Surrogate-model predictions for known or invented materials (not first-principles results).

Sc5Zr4 [I4/mmm]
functional: ML-r2SCAN
plasma energy: 2.49 eV